Machine-learning estimates, not calculations

surrogate r2SCAN+rVV10 gives Pnnm CuSe2(010) on Pm-3m NdB6(111) a work of separation of 1.05 J/m².